a film of TaRu (101) (P4/mmm) on As₂Se₃ (010) (P2₁/c) was studied in ML-r²SCAN+rVV10 (remark: this method failed a lab check), where its ideal work of separation (W_sep) equals 2.4 J m⁻². amorphous Sc₂Ti₂O₇ on 4H-SiC was studied in ML-r²SCAN with hybrid band edges (remark: a learned potential made the glass; this method failed a lab check), where its CBO (Sc₂Ti₂O₇ relative to 4H-SiC) equals -0.2 eV. a film of LuNb on amorphous Al₂O₃ was studied in ML-r²SCAN (remark: a learned potential made the glass), where its work of adhesion Wad for rigid separation equals 3.6 J m⁻². Within ML-r²SCAN+U, Li₃AuCu₄O₈ in C2/m, No. 12 is found to have a modulus of rigidity (G) of 40 GPa.